## lithium aluminum telluride (LiAl₅Te₈) [No. 111]
ML-r2SCAN results
conduction-band effective mass: 0.44 m_e

## NbO2Cl [Cc]
ML-r2SCAN results
conduction-band effective mass: 0.94 m_e

## PbMn2O5 [P-1]
ML-r2SCAN+U results
conduction-band effective mass: 2.06 m_e

## LiZnBeGaS₄ [No. 7]
ML-r2SCAN, without spin-orbit coupling, over all directions results
conduction-band effective mass: 0.41 m_e